Approximate values: calculated results with some random noise added.

Based on approximate r2SCAN meta-GGA, the migration barrier (in all three dimensions) for diffusion of interstitial S in cubic zinc selenide (ZnSe) (F-43m, No. 216, zinc-blende, q = 0) is estimated at 0.2 eV.
Result for Cl migration by the vacancy mechanism in ZnSe (F-43m, zinc-blende, on Se's site, paired with a vacancy of Se, charge +3) (remark: The guest and the vacancy have formal charges of one sign, so they may repel, and be kept together only by the definition), approximate r2SCAN meta-GGA level, migration barrier (in all three dimensions): about 1.53 eV.
The approximate HSE06 hybrid DFT functional places the migration barrier (along [0 1 0]) for diffusion of interstitial Zr in monoclinic aluminum oxide (Al2O3) (C2/m, No. 12, θ-phase, q = +4) (remark: r2SCAN's barrier changed by +0.51 eV from the smaller supercell to the larger, so it may not be converged in the cell's size; In r2SCAN a form with the displaced host atom further from the guest, or the host further rearranged, lies up to 0.3 eV below the lowest compact form) at 2.05 eV.
In this work, the migration barrier (in all three dimensions) for In migration by the vacancy mechanism in ZrN (Fm-3m, rock-salt, on Zr's site, paired with a vacancy of Zr) at the approximate r2SCAN meta-GGA level is about 4.57 eV.
If approximate HSE06 hybrid DFT is used for diffusion of interstitial Pt in cubic gallium phosphide (GaP) (F-43m, No. 216, zinc-blende, q = 0), the resulting migration barrier (in all three dimensions) is 0.7 eV.
According to approximate r2SCAN meta-GGA, the migration barrier (in all three dimensions) for Ge migration by the interstitial mechanism in ZnTe (F-43m, zinc-blende, charge 0) (remark: The lowest form's or the saddle's largest moves, in the smaller cell and then in HSE06, add up to over 0.8 Å, so HSE06's value is less sure) equals about 0.73 eV.
Based on approximate HSE06 hybrid DFT, the migration barrier (in all three dimensions) for vacancy-assisted diffusion of substitutional F on O sites in tetragonal titanium oxide (TiO2) (P4_2/mnm, No. 136, rutile, q = +3) (remark: The guest and the vacancy have formal charges of one sign, so they may repel, and be kept together only by the definition) is estimated at about 1.47 eV.
Result for diffusion of interstitial Pd in rhombohedral lithium tantalum oxide (LiTaO3) (R3c, No. 161, rhombohedral, q = 0) (remark: In r2SCAN a form with the displaced host atom further from the guest, or the host further rearranged, lies up to 0.4 eV below the lowest compact form), approximate HSE06 hybrid DFT level, migration barrier (within the (0 0 1) plane): about 0.60 eV.
Method: approximate r2SCAN meta-GGA; property: migration barrier (within the (1 0 0) plane); structure: diffusion of interstitial Ni in monoclinic hafnium oxide (HfO2) (P2_1/c, No. 14, monoclinic, q = +2) (remark: At the highest saddle the closed shell isn't the lowest electronic state; If the spin changes on the way, to 2 unpaired electrons, the barrier in r2SCAN could be as low as 3.27 eV; If the spin changes on the way, to 2 unpaired electrons, the barrier in HSE06 could be as low as 3.10 eV); value: about 4.1 eV.
In approximate r2SCAN meta-GGA, the migration barrier (in all three dimensions) associated with diffusion of interstitial Fe in cubic yttrium oxide (Y2O3) (Ia-3, No. 206, bixbyite, q = +3, unpaired electrons: 5) is about 1.4 eV.
Modelling diffusion of interstitial Fe in rhombohedral lithium tantalum oxide (LiTaO3) (R3c, No. 161, rhombohedral, q = +3, unpaired electrons: 5) (remark: If the spin changes on the way, to 3 unpaired electrons, the barrier in r2SCAN could be as low as 2.51 eV) with approximate r2SCAN meta-GGA, one finds that the migration barrier (in all three dimensions) is about 2.44 eV.
Question: For vacancy-assisted diffusion of substitutional Mg on Ca sites in cubic calcium fluoride (CaF2) (Fm-3m, No. 225, fluorite-type, q = -2), what is the migration barrier (in all three dimensions) in approximate r2SCAN meta-GGA? Answer: about 1.9 eV.
Applied to diffusion of interstitial Ge in cubic calcium fluoride (CaF2) (Fm-3m, No. 225, fluorite-type, q = 0), approximate r2SCAN meta-GGA gives the migration barrier (in all three dimensions) as 0.67 eV.
In this work, the migration barrier (in all three dimensions) for Be migration by the vacancy mechanism in ZnO (P63mc, wurtzite, on Zn's site, paired with a vacancy of Zn, charge -2) at the approximate HSE06 hybrid DFT level is about 1.16 eV.
Result for diffusion of interstitial Ar in cubic ordered Si0.5Ge0.5 (F-43m, No. 216, ordered zinc-blende, q = 0), approximate r2SCAN meta-GGA level, migration barrier (in all three dimensions): 1.0 eV.
